# Values estimated by a neural network for real and hypothetical materials (not first-principles results)

We ran ML-r2SCAN meta-GGA on hexagonal Sr4GaSn2P2O (P-6) and found that its Fermi velocity vF (rms) is 6.03 ×10⁵ m/s. We ran ML-r2SCAN meta-GGA on trigonal EuAgSnO6 (P-31c) and found that its valence-band density-of-states effective mass is 7.7 m₀. We ran ML-r2SCAN meta-GGA on hexagonal Y3Mg3RhZn2 (P-62m) and found that its reflectance at 550 nm is 58.0 %. When monoclinic AcY7O12 (C2/c) is calculated with ML-HSE06 hybrid DFT, the RI is 1.90. We ran ML-r2SCAN+rVV10 and r2SCAN on hexagonal bismuth telluride (P63mc) and found that its maximum piezoelectric coupling k² for the thickness mode is 0.90 %. We ran ML-r2SCAN+rVV10 on orthorhombic Ca5Ga2Sb6 (Pbam) and found that its Debye-averaged speed of sound is 2.65 km s⁻¹. We ran ML-r2SCAN shifted to the HSE06 gap on trigonal Cs3Cd2ZnF9 (P-3m1) and found that its ideal solar conversion efficiency of a 0.5 micron thick PV cell without phonon-assisted absorption is 0.1 %. When monoclinic ZrF4·3H2O (P21/c) is calculated with ML-r2SCAN+rVV10, the electron effective mass along c is 12.5 m₀. We ran ML-r2SCAN meta-GGA on rhombohedral Ac2GdGaSe3O3 (R3) and found that its energy separation ΔE to the next valence band is 0.042 eV. When tetragonal Y2Pd9Pt (P4/mmm) is calculated with ML-r2SCAN meta-GGA, the ρλ product along the least favorable axis is 27.9 ×10⁻¹⁶ Ω m². We ran ML-r2SCAN+rVV10 shifted to the HSE06 gap on triclinic C19H15NO3S (P-1) and found that its ideal solar conversion efficiency of a 0.5 micron thick PV cell without phonon-assisted absorption is 1.4 %. When tetragonal CuNaI4 (I-4) is calculated with ML-r2SCAN+rVV10 and r2SCAN, the m_pol (holes) is 1.85 m₀. When orthorhombic In2Ir2Rh3W3 (Cmcm) is calculated with ML-r2SCAN meta-GGA, the SOC-corrected formation energy is -0.17 eV per atom. We ran ML-r2SCAN+rVV10 shifted to the HSE06 gap on C13H11BrF3NO2 (P-1) and found that its Abbe number Vd is 21.1. When orthorhombic Sc2TiO5 (Cmcm) is calculated with ML-r2SCAN shifted to the HSE06 gap, the static refractive index n(0) is 2.03. When Sr3MoO6 (R-3) is calculated with ML-r2SCAN + SOC, the r2SCAN Eg w/ SOC is 2.92 eV. We ran ML-r2SCAN with HSE06 band edges on Cu on Mg's site in Sr3Mg2Cu2O4 (P-3m1) (in the growth that favours it most) (remark: further charges may be stable) and found that its defect formation energy ΔHD,q (q = 0, EF = EV) is 1.29 eV. When the (001) surface of NiTa2O6 (P42/mnm) (from the bulk band edges) is calculated with ML-r2SCAN+U, the E_vac − E_CBM is 3.26 eV. When Ag5Al (P4/mmm) is calculated with ML-r2SCAN meta-GGA, the ρ0λ along the best axis is 10.1 ×10⁻¹⁶ Ω m². When monoclinic H4C4Se3O13F6 (C2/m) is calculated with ML-r2SCAN+rVV10, the estimated smallest direct band-gap energy Eg,dir is 4.56 eV. We ran ML-r2SCAN meta-GGA on hexagonal Mn18ZnCr2Fe3Rh11 (P-6m2) and found that its electronic density of states N(EF) with SO coupling is 0.507 per eV per atom. When monoclinic Ca3GaAl3 (C2/m) is calculated with ML-r2SCAN meta-GGA, the max. plasma freq. is 3.95 eV. We ran ML-r2SCAN meta-GGA on Ga3Zr2In4 (C2/m) and found that its minimum plasma frequency is 3.31 eV. We ran ML-r2SCAN meta-GGA on orthorhombic Sr2SbF (Cmce) (at 300 K) and found that its lattice contribution to the thermal diffusivity is 1.26 mm²/s.